Rough figures, taken from calculations and perturbed at random.

[approximate r2SCAN with HSE06 band edges] The hole injection barrier for PdSn4/SiGe(001) (remark: this method failed its lab check) is about 0.09 eV.
The approximate DFT-r2SCAN functional places the unrelaxed interfacial separation energy per unit area for largely disordered CrY on amorphous Al2O3 (remark: a learned potential made the glass) at about 4.16 J/m^2.
The approximate DFT-r2SCAN value of the energy of segregation from the silicon interior to the interface for interstitial H at the Si/Si0.75Ge0.25(001) interface (sheet concentration of 1.66×10¹⁴ atoms/cm²) (remark: the alloy is an ordered stand-in) is about -0.1 eV.
Question: For the H(i)–Al(Mg) center in magnesium monoxide, what is the metastable (0/+) charge transition level below the CBM in approximate DFT-HSE06? Answer: about 2.87 eV.
Entry for the Si0.75Ge0.25/Si(110) heterointerface (remark: the alloy is an ordered stand-in): approximate DFT-HSE06 valence-band edge of Si0.75Ge0.25 above that of Si = 0.05 eV.
What does approximate PBE0 give for the pair binding energy for C(O)•••• + F(O)• → (C(O)–F(O))••••• (energy released on pairing) of C on O's site next to F on O's site in α-Al2O3 (R-3c) (remark: C_O–F_O(+5) may not be converged; the host may rearrange around C_O–F_O(+5); C_O(+4) may not be converged)? -1.5 eV.
For the In2Se3-tet/MgPSe3 vdW heterojunction, the conduction-band edge of In2Se3-tet above that of MgPSe3 expected from approximate r2SCAN+rVV10 with HSE06 band edges is -0.29 eV.
For indium occupying germanium or silicon sites at the interface of silicon grown on (001)-oriented Si0.75Ge0.25 (sheet concentration of 1.66×10¹⁴ atoms/cm²) (remark: the alloy is an ordered stand-in), the energy change on moving the dopant from the main interface site to the Si site in the sixth atomic layer on the Si0.75Ge0.25 side at the approximate DFT-r2SCAN level of theory is about 0.02 eV.
If you need the site energy w.r.t. the main interface site (substituting for Ge, 1st Si0.5Ge0.5 atomic layer) for Sb_Ge or Sb_Si at the Si0.5Ge0.5/Ge(001) heterointerface (sheet concentration of 1.55×10¹⁴ atoms/cm²) (remark: the alloy is an ordered stand-in), approximate DFT-HSE06 gives about 0.0 eV.
For the Li(Ga)–Li(Ga) center in gallium mononitride (remark: the host may rearrange around Li_Ga–Li_Ga(0)), the pair binding energy for neutral defects (energy released on pairing) expected from approximate DFT-HSE06 is 1.39 eV.
In the case of Ta(i) migration in elemental silicon (q=0, unpaired electrons: 1) (remark: If the spin changes on the way, to 3 unpaired electrons, the barrier in r2SCAN could be as low as 2.43 eV; If the spin changes on the way, to 3 unpaired electrons, the barrier in HSE06 could be as low as 2.36 eV), the E_m (3D) from approximate DFT-HSE06 is 2.9 eV.
Question: For Se migration by the vacancy mechanism in AlAs (F-43m, zinc-blende, on As's site, paired with a vacancy of As, charge +2) (remark: The guest and the vacancy have formal charges of one sign, so they may repel, and be kept together only by the definition), what is the maximum E_saddle among steps that move the dopant in approximate DFT-HSE06? Answer: 2.53 eV.
According to approximate HSE06 + SOC, the conduction-band edge of In0.0625Al0.875Ga0.0625N above that of Al0.25Ga0.75N for Al0.25Ga0.75N/In0.0625Al0.875Ga0.0625N on GaN(0001) equals 0.9 eV.
